A fitted model's guesses for possibly hypothetical materials (not calculations)

Q: What does ML-r2SCAN on a learned potential's paths give for Al interstitial migration in rhodium aluminide (RhAl) in P2_13, #198 (path: the easiest)?
A: The migration barrier is 0.58 eV.

Task: estimate the ML-r2SCAN+rVV10 with HSE06 band edges result for an AgInS2(103) [I-42d]/BaSnO3(110) [Pm-3m] junction.
Answer: valence offset (film less substrate) 2.02 eV

Task: estimate the ML-r2SCAN with hybrid band edges result for amorphous Ge0.9Hf0.1O1.22N0.52 on monolayer WS2 (remark: a learned potential made the glass; this method failed a lab check).
Answer: electron barrier 0.29 eV

Q: What does ML-HSE06 with spin–orbit coupling give for Zn0.625Cd0.375S0.125Se0.875/GaAs on GaAs(001) (remark: this method failed a lab check)?
A: The hole barrier from the first layer into the second is -0.83 eV.

Task: estimate the ML-r2SCAN result for the (010) surface of Ga3NbB2 in Amm2, #38.
Answer: surface energy 0.92 J/m2

Q: What does ML-r2SCAN give for InScY2K3S7 in C2/m, #12?
A: The predicted band gap is 0.00 eV.

Task: estimate the ML-r2SCAN+rVV10 result for bilayer SnCr2Te4 (remark: this method failed a lab check).
Answer: work of separation 0.384 J/m²

Task: estimate the ML-r2SCAN result for Rb2Cu2ZrS4 in P42/mcm.
Answer: electronic permittivity by r2SCAN 4.72

Q: What does ML-r2SCAN give for a neutral S vacancy (VS) in Al2CuSiBS7 in P3_1, #144 (S-rich regime)?
A: The formation energy is 2.67 eV.

Q: What does ML-r2SCAN with HSE06 band edges give for a TiRh3/BP(001) stack (remark: this method failed a lab check)?
A: The electron barrier is 1.25 eV.

Q: What does ML-HSE06 give for PdSbO4 in I41md?
A: The predicted band gap is 0.08 eV.

Q: What does ML-r2SCAN give for Hg2CdBeS4 in I-42m?
A: The static dielectric constant is 15.3.

Task: estimate the ML-r2SCAN+rVV10 result for As2Sb2TeSe5 in P-1, #2.
Answer: predicted band gap 0.83 eV

Task: estimate the ML-r2SCAN+rVV10 with HSE06 band edges result for In(101) on BeAl2O4(100) (olivine structure).
Answer: electron barrier 4.50 eV

Task: estimate the ML-r2SCAN+rVV10 result for the interface between Sr(001) and Al2SiO5(101) (andalusite type) (remark: this method failed a lab check).
Answer: work of separation 1.07 J/m²

Q: What does ML-r2SCAN give for the (110) surface of Zn3In2Ga4Hg3Te6As6 in P2221?
A: The ionization potential is 5.20 eV.

Q: What does ML-r2SCAN give for LaMgGa3 in I-4m2?
A: The plasma frequency is 3.86 eV.

Task: estimate the ML-r2SCAN+U result for GaNi8B15O32 in P1, #1.
Answer: predicted band gap 3.80 eV

Q: What does an ML model of a dielectric-dependent hybrid with spin–orbit coupling give for SrHf0.75Ti0.25O3/LaScO3 on LaScO3(001) (remark: this method failed a lab check)?
A: The hole barrier from the first layer into the second is -0.19 eV.

Task: estimate the ML-HSE06 with spin–orbit coupling result for the Si0.03125Ge0.96875–AlP0.5625Sb0.4375 heterointerface, (001) orientation, at the in-plane lattice constant of AlAs (remark: this method failed a lab check).
Answer: hole barrier from the first layer into the second 0.68 eV

Task: estimate the ML-r2SCAN result for Sn4Rh in Im-3m, #229.
Answer: formation energy -0.17 eV/atom

Task: estimate the ML-HSE06 result for the (001) surface of barium metatantalate (BaTa2O6) in Pmma, #51 (from the bulk band edges).
Answer: ionization potential 7.45 eV

Task: estimate the ML-r2SCAN+rVV10, quasi-harmonic to first order result for Ti10BSb6 in P-31m, #162.
Answer: mean linear thermal expansion at 300 K by r2SCAN 9.9 10⁻⁶/K

Task: estimate the ML-r2SCAN result for Mg3Sc2 in Pm, #6.
Answer: plasma frequency 2.90 eV

Q: What does ML-r2SCAN give for La2GeTe in I41/amd?
A: The shear modulus is 33.0 GPa.

Task: estimate the ML-r2SCAN result for ordered Ge0.125Sn0.875O2 in P3_121, #152.
Answer: mean linear thermal expansion at 300 K 3.7 ppm/K

Q: What does ML-r2SCAN+rVV10 give for the interface between CuZn(110) and Ta2C(0001) (anti-CdI2 type) (remark: this method failed a lab check)?
A: The work of separation is 4.19 J/m².

Task: estimate the ML-r2SCAN result for tantalum diboride (TaB2) in Pmmn, #59.
Answer: plasma frequency 7.27 eV

Q: What does ML-r2SCAN give for the (100) surface of Co2HfGe in Fm-3m?
A: The work function is 4.00 eV.

Task: estimate the ML-r2SCAN+rVV10 result for the (010) surface of Ra4GeSiS8 in Pmc2_1, #26 (from the bulk band edges).
Answer: ionization potential 4.64 eV

Q: What does ML-HSE06 with spin–orbit coupling give for In0.125Ga0.875As/GaAs0.4375P0.5625 on InP(001) (remark: this method failed a lab check)?
A: The hole barrier from the first layer into the second is 0.07 eV.

Q: What does an ML model of a dielectric-dependent hybrid with spin–orbit coupling give for the KTaO3–CaZrO3 heterointerface, (001) orientation, at the in-plane lattice constant of SrSn0.25Ti0.75O3 (remark: this method failed a lab check)?
A: The hole barrier from the first layer into the second is 0.16 eV.